These calculated values have been blurred a little, so none is exact

{"compound": "4H-SiC", "space_group": "P63mc", "system": "Ti on Si's site next to interstitial F", "method": "approximate HSE06", "binding energy (positive if they attract) (Ti_Si(0) + F_i(+1) → Ti_Si–F_i(+1)) [eV]": 1.15}
{"compound": "β-Si3N4", "system": "Ge_Si-P_Si pair", "method": "approximate HSE06", "binding energy (positive if they attract) (Ge_Si(0) + P_Si(-1) → Ge_Si–P_Si(-1)) [eV]": -0.03}